crystal & space group & case & theory & result \\
\hline
Ga$_{6}$Mg$_{2}$P$_{2}$SSe$_{7}$ & P$\bar{6}$m2 & - & ML-r²SCAN+rVV10 & average LTC at 300 K excluding isotope scattering, from r2SCAN Boltzmann transport calculations 12 W/mK \\
BaHfSi3O9 & P-6c2 & - & ML-DFT-r2SCAN & average LTC at 300 K excluding isotope scattering, from r2SCAN Boltzmann transport calculations 2.9 W/mK \\
Fe$_{2}$K$_{13}$O$_{14}$U$_{2}$ & P6$_{3}$mc & at a temperature of 300 K & ML-r²SCAN+U & isotopically pure lattice thermal conductivity 1.2 W/mK \\
Al$_{4}$As$_{3}$B$_{2}$P$_{3}$ & P$\bar{1}$ & temperature: 300 & ML-r²SCAN+rVV10 & average LTC at 300 K excluding isotope scattering, from r2SCAN Boltzmann transport calculations 49 W/mK \\
CaF$_{5}$Ga & C2/c & at a temperature of 300 K & ML-DFT-r2SCAN & isotopically pure lattice thermal conductivity 2.8 W/mK \\
CdCl$_{11}$K$_{2}$Mn$_{2}$Tl$_{2}$ & C2/c & at a temperature of 300 K & ML-r²SCAN+U+rVV10 & isotopically pure lattice thermal conductivity 0.4 W/mK \\
RbCrSe2 & R3m & at 300 K & ML-r²SCAN+rVV10 & isotopically pure lattice thermal conductivity 5 W/mK \\
AlGa$_{3}$Se$_{4}$ & P6$_{3}$mc & at a temperature of 300 K & ML-r²SCAN+rVV10 & isotopically pure lattice thermal conductivity 18 W/mK \\
MgSiTeO6 & P-31c & at 300 K & ML-DFT-r2SCAN & isotopically pure lattice thermal conductivity 15 W/mK \\
BaMg$_{2}$P$_{2}$ & R$\bar{3}$ & at a temperature of 300 K & ML-r²SCAN+rVV10 & isotopically pure lattice thermal conductivity 5 W/mK \\
rosiaite-type lead metaantimonate & - & - & ML-DFT-r2SCAN & average LTC at 300 K excluding isotope scattering, from r2SCAN Boltzmann transport calculations 6 W/mK \\
Cs$_{2}$RbS$_{4}$Te$_{5}$Zr & P312 & - & ML-r²SCAN+rVV10 & average LTC at 300 K excluding isotope scattering, from r2SCAN Boltzmann transport calculations 0.4 W/mK \\